Values estimated by a neural network for known or invented materials.

Q: What does ML-DFT (r2SCAN) give for LaLi₂SnGeTe₄ in P1?
A: The clamped-ion dielectric permittivity ε(∞) is 11.5.

Task: estimate the ML-hybrid DFT (HSE06) result for C₇H₁₃NO₄ in Pc.
Answer: clamped-ion dielectric permittivity ε(∞) 2.37

Task: estimate the ML-hybrid DFT (HSE06) result for CsInP₂S₇ in C2.
Answer: clamped-ion dielectric permittivity ε(∞) 4.37

Q: What does ML-DFT (PBEsol) give for C₃H₃CsN₂O₃S in P2₁/c?
A: The clamped-ion dielectric permittivity ε(∞) is 2.73.

Q: What does ML-hybrid DFT (HSE06) give for BaSrBiVO₆ in R3?
A: The clamped-ion dielectric permittivity ε(∞) is 5.13.

Task: estimate the ML-DFT (r2SCAN) result for HNb(PO₄)₂ in C2/m.
Answer: clamped-ion dielectric permittivity ε(∞) 3.23

Task: estimate the ML-r2SCANh result for Zr₉Sb₃O₂₀ in P2₁.
Answer: clamped-ion dielectric permittivity ε(∞) 5.80

Q: What does ML-hybrid DFT (HSE06) give for Sr₄CrAsOsO₁₀ in Pnma?
A: The clamped-ion dielectric permittivity ε(∞) is 4.67.

Q: What does ML-HSE06, on the structure from r2SCAN+rVV10 give for Al₂TeS₂ in R3̄m?
A: The optical dielectric constant ε∞ calculated with HSE06 is 7.07.

Task: estimate the ML-DFT (r2SCAN) result for CuMgGaTe₃ in Cm.
Answer: ε_elec from r2SCAN 8.8

Task: estimate the ML-DFT (r2SCAN) result for RbClO₃ in P2₁3.
Answer: clamped-ion dielectric permittivity ε(∞) 2.33

Task: estimate the ML-r2SCAN and HSE06 result for PuO2 in Fm-3m.
Answer: clamped-ion dielectric permittivity ε(∞) 5.27

Q: What does ML-DFT (r2SCAN) give for MgAlV₁₂ON₂₁ in P2₁/m?
A: The ε_elec from r2SCAN is 13.7.

Task: estimate the ML-r2SCANh result for Li₂Sn₂SSe₂ in R3̄m.
Answer: clamped-ion dielectric permittivity ε(∞) 10.3

Task: estimate the ML-hybrid DFT (HSE06) result for KNa₁₁BiNb₃O₁₆ in Cm.
Answer: clamped-ion dielectric permittivity ε(∞) 3.10

Task: estimate the ML-hybrid DFT (HSE06) result for ordered Cd₀.₅Hg₀.₅Si₀.₅Sn₀.₅P₂ in C2.
Answer: clamped-ion dielectric permittivity ε(∞) 10.5